Estimates for ideal, clean interfaces

ML-predicted r²SCAN+rVV10 predicts that P63/mmc Ru2B3(10-11) on P6/mmm NbAu2(10-11) has a work of separation W_sep of 3.72 J/m².
ML-predicted r²SCAN+rVV10 gives P-6m2 MoP(0001) on I4/mmm ZrH2(112) a work of separation W_sep of 3.13 J/m².
ML-predicted r²SCAN+rVV10 predicts that rhombohedral NaLuS2 (0001) on trigonal ZrS2 (0001) has a work of separation W_sep of 0.57 J/m².
ML-predicted r²SCAN+rVV10 gives D022 NbGa3 (101) on orthorhombic PdSi (011) a work of separation W_sep of 2.48 J/m².
ML-predicted r²SCAN+rVV10 gives tetragonal Ni2B (211) on orthorhombic RuB2 (001) a work of separation W_sep of 3.82 J/m².
ML-predicted r²SCAN+rVV10 predicts that NaCl-type ThGe (100) on tetragonal V8N (110) has a work of separation W_sep of 3.35 J/m².
ML-predicted r²SCAN+rVV10 gives hexagonal SrPd5 (0001) on rhombohedral Sr3P2O8 (0001) (remark: this method failed a lab check: work of separation) a work of separation W_sep of 1.16 J/m².
ML-predicted r²SCAN+rVV10 predicts that Pa-3 PdSb2(100) on P63/mmc CuS(0001) has a work of separation W_sep of 0.97 J/m².
ML-predicted r²SCAN+rVV10 predicts that Ce(111) on Zr-ended Zr2SnC(0001) (211 MAX structure) (remark: this method has passed no lab check, and failed one on pairs that react) has a work of separation W_sep of 2.65 J/m².
ML-predicted r²SCAN+rVV10 predicts that P63/mmc Pm(0001) on Pm-3m TmTl(110) has a work of separation W_sep of 2.07 J/m².
ML-predicted r²SCAN+rVV10 predicts that rutile IrO2 (101) on CrB-type TaB (001) has a work of separation W_sep of 4.31 J/m².
ML-predicted r²SCAN+rVV10 gives the Zr (0001)–N-terminated ε-Fe2N-type Ta2N (11−21) interface (remark: this method has passed no lab check, and failed one on pairs that react) a work of separation W_sep of 4.31 J/m².
ML-predicted r²SCAN+rVV10 gives P63/mmc NiSb(10-10) on P6/mmm HfB2(10-11) a work of separation W_sep of 1.61 J/m².
ML-predicted r²SCAN+rVV10 predicts that tetragonal NbP (001) on defect chalcopyrite ZnIn2Te4 (100) (remark: this method failed a lab check: work of separation) has a work of separation W_sep of 1.79 J/m².
ML-predicted r²SCAN+rVV10 gives Hf(0001) on TaSi2(10−11) (C40 structure) (remark: this method has passed no lab check, and failed one on pairs that react) a work of separation W_sep of 3.92 J/m².
ML-predicted r²SCAN+rVV10 gives rhombohedral B13C2 (01-12) on hexagonal K3P (10-10) (remark: this method failed a lab check: work of separation) a work of separation W_sep of 0.94 J/m².
ML-predicted r²SCAN+rVV10 gives orthorhombic BaH2 (001) on wurtzite-stannite Cu2MgSiSe4 (010) a work of separation W_sep of 1.04 J/m².
ML-predicted r²SCAN+rVV10 predicts that tetragonal YSi2 (001) on L12 NbIr3 (100) has a work of separation W_sep of 6.53 J/m².
ML-predicted r²SCAN+rVV10 gives tetragonal Ta2Si (112) on rocksaline MgMoN2 (0001) (remark: this method failed a lab check: work of separation) a work of separation W_sep of 3.16 J/m².
ML-predicted r²SCAN+rVV10 gives P63/mmc Tl(0001) on Pm-3m HoRh(111) a work of separation W_sep of 2.09 J/m².
ML-predicted r²SCAN+rVV10 predicts that tetragonal MnIr (112) on orthorhombic VB (111) has a work of separation W_sep of 4.52 J/m².
ML-predicted r²SCAN+rVV10 predicts that cubic InP (110) on trigonal Mg3Nb6O11 (01-12) has a work of separation W_sep of 1.38 J/m².
ML-predicted r²SCAN+rVV10 gives rutile RuO2 (101) on tetragonal NaMgAs (101) (remark: this method failed a lab check: work of separation) a work of separation W_sep of 1.16 J/m².
ML-predicted r²SCAN+rVV10 predicts that cubic BaS (100) on cubic KZnF3 (100) has a work of separation W_sep of 0.76 J/m².